ML estimates for known or invented materials (not first-principles results)

ML-r2SCAN run on Ca5Ge3/In2AsP (001) finished: interfacial energy per unit area (γ_int) = -0.79 J/m2
ML-r2SCAN run on Pd3B/GaN (000-1) finished: interfacial energy per unit area (γ_int) = 1.33 J/m2
ML-r2SCAN run on La2Sn5/c-BN (001) finished: interfacial energy per unit area (γ_int) = 3.44 J/m2
ML-r2SCAN run on Au/InAs (001) finished: interfacial energy per unit area (γ_int) = 0.51 J/m2
ML-r2SCAN run on V3Sn/Ge (110) finished: interfacial energy per unit area (γ_int) = 0.64 J/m2
ML-r2SCAN run on NbPt2/diamond (111) finished: interfacial energy per unit area (γ_int) = 3.85 J/m2
ML-r2SCAN run on YNi/Ge (001) finished: interfacial energy per unit area (γ_int) = -1.17 J/m2
ML-r2SCAN run on Pb/CdTe (110) finished: interfacial energy per unit area (γ_int) = 0.28 J/m2